an ML model of the study of a defect (r2SCAN+rVV10, against HSE06's band edges) gives the Cu interstitial in InAl2Sb3 in P3m1, #156 (remark: further charges may be stable) a defect's formation energy in mid-gap, under the growth that favours it of 1.4 eV.
ML-r2SCAN with HSE06 band edges gives Pd incorporated on the Zn sublattice in ordered Mg0.5Zn0.5S in Pmc2_1, #26 (Δμ at the growth limit of lowest defect ΔHf) (remark: further charges may be stable) a formation energy with Fermi level in mid gap of 1.4 eV.
ML-r2SCAN with HSE06 band edges predicts that N incorporated on the S sublattice in gudmundite (FeSbS) (Δμ at the growth limit of lowest defect ΔHf) (remark: further charges may be stable) has a formation energy with Fermi level in mid gap of 2.5 eV.
ML-r2SCAN+rVV10 with HSE06 band edges predicts that Ta on U's site in UZr2S6 in Cmme (in the growth that favours it most) (remark: further charges may be stable) has a formation energy with Fermi level in mid gap of 1.0 eV.